Estimates for ideal, clean interfaces

- orthorhombic Ti3B4(001)/trigonal BaZnO2(10-10) stack: surrogate r²SCAN+rVV10 (remark: this method failed a lab check: work of separation) work of separation W_sep 2.73 J/m^2
- cubic TaN(100)/orthorhombic BiTi8O7(010) stack: surrogate r²SCAN+rVV10 work of separation W_sep 2.24 J/m^2
- cubic Laves phase YNi2(110)/orthorhombic Fe3C(010) stack: surrogate r²SCAN+rVV10 work of separation W_sep 4.02 J/m^2
- cubic CoSi2(111)/tetragonal AgTcO4(112) stack: surrogate r²SCAN+rVV10 (remark: this method failed a lab check: work of separation) work of separation W_sep 2.01 J/m^2
- rhombohedral Ni3S2(21-31)/tetragonal Bi2O2Te(103) stack: surrogate r²SCAN+rVV10 (remark: this method failed a lab check: work of separation) work of separation W_sep 0.59 J/m^2
- hexagonal C(0001)/rhombohedral CdCN2(11-20) stack: surrogate r²SCAN+rVV10 (remark: this method failed a lab check: work of separation) work of separation W_sep 0.39 J/m^2
- cubic ScSb(100)/tetragonal TaAs(001) stack: surrogate r²SCAN+rVV10 work of separation W_sep 2.61 J/m^2
- rhombohedral perovskite CsGeI3(11-20)/cubic InP(110) stack: surrogate r²SCAN+rVV10 work of separation W_sep 0.34 J/m^2
- Al(001) on HfSiO4(101) (zircon structure): surrogate r²SCAN+rVV10 (remark: this method failed a lab check: a work of adhesion's change between two substrates) work of separation W_sep 1.21 J/m^2
- cubic CoSi(100)/orthorhombic AlGaN2(010) [wurtzite (10-10)] stack: surrogate r²SCAN+rVV10 (remark: this method failed a lab check: work of separation) work of separation W_sep 2.09 J/m^2
- cubic MgAu(110)/cubic Cu3NbSe4(110) stack: surrogate r²SCAN+rVV10 (remark: this method failed a lab check: work of separation) work of separation W_sep 0.94 J/m^2
- orthorhombic FeAl3Si2(110)/tetragonal TiAl(110) stack: surrogate r²SCAN+rVV10 work of separation W_sep 3.15 J/m^2
- Cmcm CaTi2O4(010) on R-3m AgScO2(01-12): surrogate r²SCAN+rVV10 (remark: this method failed a lab check: work of separation) work of separation W_sep 1.91 J/m^2
- Pm-3m TiRe(110) on F-43m TiPtGe(110): surrogate r²SCAN+rVV10 (remark: this method failed a lab check: work of separation) work of separation W_sep 5.15 J/m^2
- P63/mmc Zr(0001) on P63mc AlN(0001)B: surrogate r²SCAN+rVV10 (remark: this method failed a lab check: work of separation) work of separation W_sep 3.97 J/m^2
- tetragonal W2B(211)/tetragonal Ba2SnO4(001) stack: surrogate r²SCAN+rVV10 (remark: this method failed a lab check: work of separation) work of separation W_sep 1.41 J/m^2
- hexagonal Hf(10-11)/cubic Ge(100) stack: surrogate r²SCAN+rVV10 (remark: this method failed a lab check: work of separation) work of separation W_sep 2.84 J/m^2
- trigonal BaMg2P2(0001)/trigonal Er2O2Se(0001) stack: surrogate r²SCAN+rVV10 work of separation W_sep 0.9 J/m^2
- hexagonal Ho(10-10)/cubic MgAu(110) stack: surrogate r²SCAN+rVV10 work of separation W_sep 2.31 J/m^2
- hexagonal MoP(10-11)/orthorhombic Pt2Ge3(100) stack: surrogate r²SCAN+rVV10 work of separation W_sep 2.94 J/m^2
- Ca(111) on Si-terminated W5Si3-type W5Si3(110): surrogate r²SCAN+rVV10 (remark: this method has passed no lab check, and failed one on pairs that react) work of separation W_sep 2.23 J/m^2
- tetragonal ZrH2(112)/hexagonal La(0001) stack: surrogate r²SCAN+rVV10 work of separation W_sep 2.17 J/m^2
- P6/mmm CoSn(10-10) on P-421c Pd4S(001): surrogate r²SCAN+rVV10 work of separation W_sep 3.59 J/m^2
- Fm-3m Ni(111) on P42/mnm SnO2(110): surrogate r²SCAN+rVV10 (remark: this method failed a lab check: work of separation) work of separation W_sep 1.72 J/m^2
- I4/mmm HfH2(101) on Fm-3m YH2(110): surrogate r²SCAN+rVV10 work of separation W_sep 1.48 J/m^2
- CuPd(110) on C(001) (diamond type): surrogate r²SCAN+rVV10 (remark: this method failed its lab check) work of separation W_sep 3.25 J/m^2
- zircon-type CaCrO4(100)/hexagonal SrIn2P2(0001) stack: surrogate r²SCAN+rVV10 work of separation W_sep 0.9 J/m^2
- Pm-3m RuAl(100) on Pm-3m SmRh(111): surrogate r²SCAN+rVV10 work of separation W_sep 4.47 J/m^2
- cubic FeNi3(111)/MAX-phase V2GaC(0001) stack: surrogate r²SCAN+rVV10 work of separation W_sep 5.51 J/m^2
- Fm-3m NaCl(100) on P42/nmc Zn3P2(001): surrogate r²SCAN+rVV10 work of separation W_sep 0.45 J/m^2
- La(111) on Ti-terminated 211 MAX-type Ti2SnC(0001): surrogate r²SCAN+rVV10 (remark: this method has passed no lab check, and failed one on pairs that react) work of separation W_sep 2.68 J/m^2
- Cmcm Zr3AlN(001) on P63/mcm Hf5Al3N(10-11): surrogate r²SCAN+rVV10 work of separation W_sep 3.1 J/m^2